## B9C3N8 (P-4m2)
ML-r2SCAN results
reflectivity at 633 nm: 17.4 %